Ge(110) with a MoB overlayer | ML-r2SCAN | interfacial energy γ: 1.68 J/m^2